Estimates, from a fitted model

For each compound: ML-estimated resistivity [μΩ·cm]; ML-estimated Debye temperature [K]; ML-estimated formation energy [eV per atom]
NiC6: 39.8 785 0.28
Zr4Sb2S: 168 271 -1.14
NbNiGe: 115 392 -0.52
NdAl0.88Si1.12: 58 429 -0.72
GdAl0.5Si1.5: 74 364 -0.68
Ti4Ge2O: 126 435 -1.30
MgB1.89C0.11: 17.8 1036 -0.23
Mn0.1Co1.15Ge: 106 409 -0.22
Ho6GaS2: 134 244 -1.15
CeGe3Au: 62 235 -0.54
Zr3Se4: 191 283 -1.54
EuVS3: 597 304 -1.63
Hf3Tl2: 141 198 -0.20
Ce2Co2SiN: 107 304 -0.91
Y2Ni2Pb: 40.6 237 -0.52
PrNiAsS: 280 293 -1.34